Approximate values from a learned model for materials that may not exist (not first-principles results).

[ML-r2SCAN+rVV10] orthorhombic zinc orthostannate (001) [spinel (100)] covered by rhombohedral aluminum fluoride (10-14) (remark: this method failed a lab check): work of separation = 1.2 J/m²
[ML-r2SCAN+rVV10] rhombohedral RbTmO2(0001) covered by tetragonal titanium trialuminide (001), coincidence cell 3 (remark: this method failed a lab check): work of separation = 0.3 J/m²